{"formula": "O13 Tl2 V4", "sg": "C2/m", "xc": "ML-HSE", "predicted direct band gap with SOC [eV]": 3.25}
{"formula": "Al1 F4 Tl1", "sg": "C2/c", "xc": "ML-r²SCAN", "predicted direct band gap with SOC [eV]": 4.72}
{"formula": "Ac2 O3", "sg": "P-421c", "xc": "ML-HSE", "predicted direct band gap with SOC [eV]": 4.40}
{"formula": "ordered AgIn0.125Al0.875S2", "sg": "I-4", "xc": "ML-r2SCAN+rVV10", "predicted direct band gap with SOC [eV]": 2.07}
{"formula": "In1 Te4 Tl2 Y1", "sg": "I-42m", "xc": "ML-HSE", "predicted direct band gap with SOC [eV]": 1.23}
{"formula": "K2 O7 W2", "sg": "P21/c", "xc": "ML-r²SCAN", "predicted direct band gap with SOC [eV]": 3.04}
{"formula": "Ag1 As1 Pt1 S2", "sg": "Cmc21", "xc": "ML-HSE", "predicted direct band gap with SOC [eV]": 0.93}
{"formula": "Ag2TeBr6", "sg": "R-3", "xc": "ML-HSE", "predicted direct band gap with SOC [eV]": 2.67}
{"formula": "Pd2 Sn2 Ti1 W1", "sg": "Pm", "xc": "ML-r²SCAN", "predicted direct band gap with SOC [eV]": 0.64}
{"formula": "Ga3 S2 Se1 Te2", "sg": "P-1", "xc": "ML-r2SCAN+rVV10", "predicted direct band gap with SOC [eV]": 1.24}
{"formula": "TbBi2O4I", "sg": "P4/mmm", "xc": "ML-r²SCAN", "remark": "4f levels left out", "predicted direct band gap with SOC [eV]": 1.65}
{"formula": "C4 N4 Na3 O2 Os1", "sg": "P-1", "xc": "ML-HSE", "predicted direct band gap with SOC [eV]": 3.35}
{"formula": "Mo3 O12 Y2", "sg": "Pba2", "xc": "ML-GW (G0W0 from HSE06)", "predicted direct band gap with SOC [eV]": 6.29}
{"formula": "AuV3O9", "sg": "C2/c", "xc": "ML-HSE", "predicted direct band gap with SOC [eV]": 2.93}
{"formula": "Bi2 Cu1 O7 Te1", "sg": "P42/mbc", "xc": "ML-HSE", "predicted direct band gap with SOC [eV]": 3.22}
{"formula": "SbBiS4", "sg": "C2221", "xc": "ML-r2SCAN+rVV10", "predicted direct band gap with SOC [eV]": 1.18}